Machine-learning estimates, not calculations

TiAlN2(001) [P4/mmm] [rock salt (100)] covered by Nb3Au(100) [Pm-3n]; estimated r²SCAN+rVV10; interface separation energy: 3 J/m2
ScRh3(111) [Pm-3m] covered by Ti3Al(10-10) [P6_3/mmc]; estimated r²SCAN+rVV10; interface separation energy: 5.1 J/m2
P4/mbm Mo3B2(201) on P63/mmc NbSe2(0001); estimated r²SCAN+rVV10; interface separation energy: 1.7 J/m2
NiSb(10-11) [P6_3/mmc] covered by TiB2(10-12) [P6/mmm]; estimated r²SCAN+rVV10; interface separation energy: 3.6 J/m2
SiC(111)B [F-43m] covered by InS(101) [Pnnm]; estimated r²SCAN+rVV10; interface separation energy: 1.6 J/m2
Pnma Cr3C2(100) on P-4m2 AlInAs2(100) [zincblende (110)]; estimated r²SCAN+rVV10 (remark: this method failed a lab check: work of separation); interface separation energy: 2.4 J/m2
I4/mmm Y2BiO2(001) on Pm-3m SrTiO3(100); estimated r²SCAN+rVV10 (remark: this method failed a lab check: work of separation); interface separation energy: 2.9 J/m2
NbRh3(111) [Pm-3m] covered by Pt(110) [Fm-3m]; estimated r²SCAN+rVV10; interface separation energy: 4.4 J/m2
MoP(10-11) [P-6m2] covered by LaRh2(110) [Fd-3m]; estimated r²SCAN+rVV10; interface separation energy: 3.5 J/m2
Sb2Te3(0001) [R-3m] covered by ScSe(100) [Fm-3m]; estimated r²SCAN+rVV10 (remark: this method failed a lab check: work of separation); interface separation energy: 0.6 J/m2
P63/mmc Ho(0001) on C2/m Pt3Si(110); estimated r²SCAN+rVV10; interface separation energy: 4.4 J/m2
CoF2(110) [P4_2/mnm] covered by ZnSe2(100) [Pa-3]; estimated r²SCAN+rVV10; interface separation energy: 0.6 J/m2